# A fitted model's guesses for known or invented materials (not calculations)

Ag2Cr2GeS6 in #12 | ML-r²SCAN | hole effective mass: 1.5 m_0